## Al1 La2 S1 [#63]
ML-r²SCAN+rVV10 results
shear modulus: 34 GPa

## Fe4 Ge7 Zr4 [#139], (110) surface
ML-RPBE results
adsorption energy of OH by RPBE: -1.5 eV